1. YbFeIn (space group #189): ML-DFT (r2SCAN) real part of the dielectric function at 633 nm -6.3
2. Au₃In (space group #139): ML-DFT (r2SCAN) real part of the dielectric function at 633 nm -15.4
3. Pd₆AuSn₂ (space group #12): ML-DFT (r2SCAN) real part of the dielectric function at 633 nm -6.8
4. Mg₆Ag₈PdPt₂Rh₃ (space group #162): ML-DFT (r2SCAN) real part of the dielectric function at 633 nm -7.9